Surrogate-model predictions

{"formula": "Ca2SnO4(010) on an Ag2SO4(001) substrate", "xc": "ML-estimated r²SCAN+rVV10", "work of separation [J/m^2]": 1.07}
{"formula": "MoSe2(0001) on a RbTmO2(0001) substrate", "xc": "ML-estimated r²SCAN+rVV10", "work of separation [J/m^2]": 0.35}
{"formula": "Ta2C(0001) on an AgAlTe2(103) substrate", "xc": "ML-estimated r²SCAN+rVV10", "remark": "this method failed a lab check: work of separation", "work of separation [J/m^2]": 2.44}
{"formula": "Fe2B(101) on a Ba3P14(010) substrate", "xc": "ML-estimated r²SCAN+rVV10", "remark": "this method failed a lab check: work of separation", "work of separation [J/m^2]": 2.12}
{"formula": "Pm-3n V3Ge(110) on Fm-3m Al(110)", "xc": "ML-estimated r²SCAN+rVV10", "work of separation [J/m^2]": 4.53}
{"formula": "Ir3Si4(100) on a La4Ti3O12(10-14) substrate", "xc": "ML-estimated r²SCAN+rVV10", "remark": "this method failed a lab check: work of separation", "work of separation [J/m^2]": 1.9}
{"formula": "LaScO3(001)/Cu(111) interface", "xc": "ML-estimated r²SCAN+rVV10", "remark": "this method failed a lab check: a work of adhesion's change between two substrates", "work of separation [J/m^2]": 1.21}
{"formula": "I4/mmm TaNi2(001) on Fm-3m Th(110)", "xc": "ML-estimated r²SCAN+rVV10", "work of separation [J/m^2]": 3.53}
{"formula": "Mo2N(100) on a B(10-11) substrate", "xc": "ML-estimated r²SCAN+rVV10", "remark": "this method failed a lab check: work of separation", "work of separation [J/m^2]": 3.43}
{"formula": "TbZn(111) on a RuAl2(111) substrate", "xc": "ML-estimated r²SCAN+rVV10", "remark": "this method failed a lab check: work of separation", "work of separation [J/m^2]": 2.79}
{"formula": "P42/mnm RuO2(101) on P63/mmc ZrNi3(10-10)", "xc": "ML-estimated r²SCAN+rVV10", "work of separation [J/m^2]": 3.84}
{"formula": "AgAuF4(101) on a tetragonal GeO2(110) substrate", "xc": "ML-estimated r²SCAN+rVV10", "work of separation [J/m^2]": 0.85}
{"formula": "NdTe(100) on a BiSe2(100) substrate", "xc": "ML-estimated r²SCAN+rVV10", "remark": "this method failed a lab check: work of separation", "work of separation [J/m^2]": 1.18}
{"formula": "Im-3m Mo(100) on Fm-3m YH2(110)", "xc": "ML-estimated r²SCAN+rVV10", "work of separation [J/m^2]": 2.35}
{"formula": "Ru(10-11) on an YVO4(100) substrate", "xc": "ML-estimated r²SCAN+rVV10", "remark": "this method failed a lab check: work of separation", "work of separation [J/m^2]": 1.14}
{"formula": "VP(10-10) on a ZrSiS(001) substrate", "xc": "ML-estimated r²SCAN+rVV10", "work of separation [J/m^2]": 0.46}
{"formula": "LaCuO3(01-12) on a Pb(100) substrate", "xc": "ML-estimated r²SCAN+rVV10", "work of separation [J/m^2]": 2.42}
{"formula": "ZrRu(111) on an InSiTe3(0001) substrate", "xc": "ML-estimated r²SCAN+rVV10", "remark": "this method failed a lab check: work of separation", "work of separation [J/m^2]": 2.53}
{"formula": "NbP(001) on a Sr2ZnN2(001) substrate", "xc": "ML-estimated r²SCAN+rVV10", "remark": "this method failed a lab check: work of separation", "work of separation [J/m^2]": 2.06}
{"formula": "RbErO2(10-14) on a PbTi3O7(001) substrate", "xc": "ML-estimated r²SCAN+rVV10", "work of separation [J/m^2]": 1.59}
{"formula": "BaO(001)/Ni(001) interface", "xc": "ML-estimated r²SCAN+rVV10", "remark": "this method failed a lab check: a work of adhesion's change between two substrates", "work of separation [J/m^2]": 1.13}
{"formula": "TmIn3(111) on a PbO(100) substrate", "xc": "ML-estimated r²SCAN+rVV10", "remark": "this method failed a lab check: work of separation", "work of separation [J/m^2]": 0.53}
{"formula": "Cs2S3(110) on a SnO2(110) substrate", "xc": "ML-estimated r²SCAN+rVV10", "work of separation [J/m^2]": 0.64}
{"formula": "Gd2BiO2(001) on a LaZn(100) substrate", "xc": "ML-estimated r²SCAN+rVV10", "work of separation [J/m^2]": 2.9}
{"formula": "RbSmSe2(10-11) on a LiBr(100) substrate", "xc": "ML-estimated r²SCAN+rVV10", "work of separation [J/m^2]": 0.22}
{"formula": "Pm-3m MgAg(100) on Fm-3m Mg2Si(110)", "xc": "ML-estimated r²SCAN+rVV10", "remark": "this method failed a lab check: work of separation", "work of separation [J/m^2]": 1.57}
{"formula": "Immm Nb3B4(001) on P4/mmm SrNb4O6(001)", "xc": "ML-estimated r²SCAN+rVV10", "work of separation [J/m^2]": 2.06}
{"formula": "BaNb4O6(001) on an As2Se3(010) substrate", "xc": "ML-estimated r²SCAN+rVV10", "remark": "this method failed a lab check: work of separation", "work of separation [J/m^2]": 0.72}
{"formula": "Pd3B(110) on a 1T'-MoTe2(001) substrate", "xc": "ML-estimated r²SCAN+rVV10", "work of separation [J/m^2]": 1.15}
{"formula": "VTc(110) on an YAlO3(100) substrate", "xc": "ML-estimated r²SCAN+rVV10", "remark": "this method failed a lab check: work of separation", "work of separation [J/m^2]": 2.19}
{"formula": "TaB2(0001) on a TiAl3(112) substrate", "xc": "ML-estimated r²SCAN+rVV10", "work of separation [J/m^2]": 4.35}
{"formula": "P42/mnm V8N(100) on P-3m1 Nd2O2Se(0001)", "xc": "ML-estimated r²SCAN+rVV10", "remark": "this method failed a lab check: work of separation", "work of separation [J/m^2]": 2.2}